Learned estimates of DFT results for materials that may not exist (not first-principles results)

Crystal, Space group, Case, Functional, Remark, Result
NaHf₂NS₂, P3̄m1, -, ML-DFT (PBEsol), -, predicted E_g 0.00 eV
As2Se2S, C2/m, interstitial Li, "an ML model of the study of a defect (r2SCAN+rVV10, against HSE06's band edges)", further charges may be stable, ΔH_f of the defect at E_F = E_VBM + E_g/2 in its most favorable growth limit 0.65 eV
Ta₂V₃Si, P6₃/mmc, -, ML-DFT (r2SCAN), without LO-TO splitting, highest phonon wavenumber at q = 0 (without LO–TO splitting) 432 cm⁻¹
NH₄GaBP₂O₈(OH), P2₁/c, -, ML-hybrid DFT (HSE06), -, ε_inf 2.49
C9H7IN2O, P-1, "(100) surface, from the bulk band edges", ML-hybrid DFT (HSE06), -, valence band maximum below the vacuum level 5.84 eV
"film of trigonal HfS₂(0001) on defect chalcopyrite ZnAl₂Se₄(001), coincidence cell 4", -, -, ML-r2SCAN+rVV10 with HSE06 band edges, -, VBM of the film relative to the substrate -0.95 eV
K₂La₅In₂Te₆(0001), R3̄m, -, ML-DFT (r2SCAN), -, surface energy σ 0.31 J/m2
C₁₀H₁₆O₃, P2₁, -, ML-r2SCAN+rVV10, -, effective mass of holes 11.5 m_e
TaNiRhPt, I-4m2, -, ML-DFT (r2SCAN), -, shear modulus 112 GPa
crystalline La3V on amorphous Al2O3 with 4.5 O/nm² between them, -, -, ML-DFT (r2SCAN), a learned potential made the glass; this method failed a lab check, WF_eff 3.07 eV
MgSnAsP, I212121, Al on As's site, ML-r2SCAN with HSE06 band edges, further charges may be stable, trap level E_t − E_v (1−/0) 1.01 eV
AsSeO₅, P2₁2₁2₁, -, "ML-HSE06, on the structure from r2SCAN", -, ion-clamped dielectric constant from the HSE06 hybrid functional 3.58